These calculated values have been blurred a little, so none is exact

formula; space group; case; functional; remark; result
monoclinic HfO2; P21/c; Ti on Hf's site next to interstitial O; approximate HSE06; -; (1+/0) level relative to the valence band maximum 1.55 eV
alpha-Al2O3; -; F–vacancy defect pair (F_O–V_Al); approximate HSE06; v_Al can rearrange into a lower defect; E_bind for neutral defects (positive = bound) 8.18 eV
3C-CSi; F-43m, cubic; migration of the He interstitial, net charge 0; approximate r2SCAN; -; ΔEm for 3D migration 1.06 eV
zinc-blende BN; F-43m, cubic; diffusion of the S_N-V_N complex, doubly positive; approximate r2SCAN; -; ΔEm for 3D migration 7.78 eV
wurtzite GaN; -; Ca–Li defect pair (Ca_Ga–Li_Ga); approximate HSE06; -; E_bind for (Ca_Ga–Li_Ga)′′ formed from Ca_Ga′ + Li_Ga′ (positive = bound) 0.31 eV